According to ML-r2SCAN with HSE06 band edges, TaSn2 on GaN(0001) (remark: this method failed a lab check) has an electron barrier of 0.49 eV.
At the ML-r2SCAN with HSE06 band edges level, FeB4 on top of GaN (000-1) (remark: this method failed a lab check) shows an electron barrier of 0.06 eV.
According to ML-r2SCAN with HSE06 band edges, Hf2Si on 6H-SiC(000-1) (remark: this method failed a lab check) has an electron barrier of 0.81 eV.
According to ML-r2SCAN with HSE06 band edges, Zr5Ge3 on top of Si (110), with segregated Ir (remark: this method failed a lab check) has an electron barrier of 0.43 eV.
According to ML-r2SCAN with HSE06 band edges, La3Sn7 on top of Si (111), with segregated Ir (remark: this method failed a lab check) has an electron barrier of 0.45 eV.
At the ML-r2SCAN with HSE06 band edges level, Y5Sn3 on Si(001), with segregated Al (remark: this method failed a lab check) shows an electron barrier of 0.19 eV.
According to ML-r2SCAN with HSE06 band edges, ScGa2 on top of SiGe (110) (remark: this method failed a lab check) has an electron barrier of 0.53 eV.
At the ML-r2SCAN with HSE06 band edges level, AgZn on top of BP (110) (remark: this method failed a lab check) shows an electron barrier of 1.41 eV.
At the ML-r2SCAN with HSE06 band edges level, NbN on top of Si (110) (remark: this method failed a lab check) shows an electron barrier of 0.48 eV.
According to ML-r2SCAN with HSE06 band edges, IrO2 on BeTe(001) (remark: this method failed a lab check) has an electron barrier of 2.46 eV.
According to ML-r2SCAN with HSE06 band edges, TiOs on top of ZnO (0001) (remark: this method failed a lab check) has an electron barrier of -0.76 eV.
According to ML-r2SCAN with HSE06 band edges, TiZn2 on top of Si (111), with segregated La (remark: this method failed a lab check) has an electron barrier of 0.26 eV.
According to ML-r2SCAN with HSE06 band edges, PdCu on top of InP (110) (remark: this method failed a lab check) has an electron barrier of 0.37 eV.
According to ML-r2SCAN with HSE06 band edges, Pt3In on top of GaP (100) (remark: this method failed a lab check) has an electron barrier of 1.32 eV.
According to ML-r2SCAN with HSE06 band edges, Ti3Rh5 on Ga2AsP(110) (remark: this method failed a lab check) has an electron barrier of 0.99 eV.
At the ML-r2SCAN with HSE06 band edges level, Pt2Ga3 on GaAs(001) (remark: this method failed a lab check) shows an electron barrier of 0.74 eV.
According to ML-r2SCAN with HSE06 band edges, Au3Cu on ZnS(001) (remark: this method failed a lab check) has an electron barrier of 1.72 eV.
At the ML-r2SCAN with HSE06 band edges level, IrSn2 on top of GaN (10-10) (remark: this method failed a lab check) shows an electron barrier of 1.29 eV.
According to ML-r2SCAN with HSE06 band edges, IrGe on AlN(000-1) (remark: this method failed a lab check) has an electron barrier of 2.76 eV.
At the ML-r2SCAN with HSE06 band edges level, ScRh3 on CdZnTe2(110) (remark: this method failed a lab check) shows an electron barrier of 0.40 eV.
According to ML-r2SCAN with HSE06 band edges, PdCu on top of diamond (110) (remark: this method failed a lab check) has an electron barrier of 4.00 eV.
According to ML-r2SCAN with HSE06 band edges, YB12 on InP(001) (remark: this method failed a lab check) has an electron barrier of 0.17 eV.
According to ML-r2SCAN with HSE06 band edges, ScPd on top of diamond (110) (remark: this method failed a lab check) has an electron barrier of 4.36 eV.
At the ML-r2SCAN with HSE06 band edges level, Zr2Ni on top of AlN (0001) (remark: this method failed a lab check) shows an electron barrier of 2.83 eV.
At the ML-r2SCAN with HSE06 band edges level, MoIr3 on top of Ge (110) (remark: this method failed a lab check) shows an electron barrier of 0.50 eV.
At the ML-r2SCAN with HSE06 band edges level, ScGa2 on InAlP2(001) (remark: this method failed a lab check) shows an electron barrier of 0.89 eV.
According to ML-r2SCAN with HSE06 band edges, Zn on top of SiGe (110) (remark: this method failed a lab check) has an electron barrier of 0.81 eV.
At the ML-r2SCAN with HSE06 band edges level, RhPb on top of InAlAs2 (001) (remark: this method failed a lab check) shows an electron barrier of 0.63 eV.
According to ML-r2SCAN with HSE06 band edges, VRh on top of SiGe (100) (remark: this method failed a lab check) has an electron barrier of 0.70 eV.
At the ML-r2SCAN with HSE06 band edges level, Nb5Si3 on top of AlAs (001) (remark: this method failed a lab check) shows an electron barrier of 0.82 eV.
At the ML-r2SCAN with HSE06 band edges level, Au5Sn on top of AlN (000-1) (remark: this method failed a lab check) shows an electron barrier of 3.39 eV.
According to ML-r2SCAN with HSE06 band edges, PtSn4 on top of AlAs (001) (remark: this method failed a lab check) has an electron barrier of 0.90 eV.